Predictions of a model fitted to DFT

ML-r2SCAN run on a-HfO2 with a crystalline Ta3SiC4 metal gate (remark: a learned potential made the glass) finished: unrelaxed interfacial separation energy per unit area = 1.84 J/m2